Estimated by a model fitted to DFT

1. MgV$_{2}$O$_{6}$(001) (C2/m)/InBO$_{3}$(10$\bar{1}$1) (R$\bar{3}$c) junction: ML-r2SCAN+rVV10 work of separation 1.1 J/m²
2. B(10$\bar{1}$1) (R$\bar{3}$m)/InAs(110) (F$\bar{4}$3m) junction: ML-r2SCAN+rVV10 work of separation 1.8 J/m²
3. BaNiF$_{6}$(10$\bar{1}$0) (R$\bar{3}$m)/CaZnF$_{4}$(112) (I4$_{1}$/a) junction: ML-r2SCAN+rVV10 work of separation 0.6 J/m²
4. Pnma LaBO3(100) on F-43m ZnS(110): ML-r2SCAN+rVV10 work of separation 0.6 J/m²
5. ThNi$_{2}$(10$\bar{1}$1) (P6/mmm)/TiSi$_{2}$(010) (Cmcm) junction: ML-r2SCAN+rVV10 work of separation 3.7 J/m²
6. Pnma NiGe(011) on P63/mmc Ti(0001): ML-r2SCAN+rVV10 work of separation 3.8 J/m²
7. Ta$_{3}$B$_{2}$(110) (P4/mbm)/Ni$_{3}$Ge(111) (Pm$\bar{3}$m) junction: ML-r2SCAN+rVV10 work of separation 4.5 J/m²
8. TiAlN$_{2}$(001) (P4/mmm) [rock salt (100)]/ZnTe(110) (F$\bar{4}$3m) junction: ML-r2SCAN+rVV10 (remark: this method failed a lab check: work of separation) work of separation 0.9 J/m²
9. Rh(100) (Fm$\bar{3}$m)/Ba$_{3}$SiO$_{5}$(110) (I4/mcm) junction: ML-r2SCAN+rVV10 (remark: this method failed a lab check: work of separation) work of separation 1.5 J/m²
10. Cu$_{3}$Au(100) (Pm$\bar{3}$m)/TbZn(110) (Pm$\bar{3}$m) junction: ML-r2SCAN+rVV10 work of separation 2.9 J/m²
11. Ti(0001) (P6$_{3}$/mmc)/ZrTe$_{3}$(001) (P2$_{1}$/m) junction: ML-r2SCAN+rVV10 work of separation 2.2 J/m²
12. W(110) bonded to Ti-terminated Ti$_{2}$AlN(0001): ML-r2SCAN+rVV10 (remark: this method has passed no lab check, and failed one on pairs that react) work of separation 6.2 J/m²